{"compound": "SnCd3SeS3", "space_group": "No. 63", "system": "neutral v_S defect, sulfur-rich environment", "method": "ML-r2SCAN meta-GGA", "formation energy [eV]": 2.43}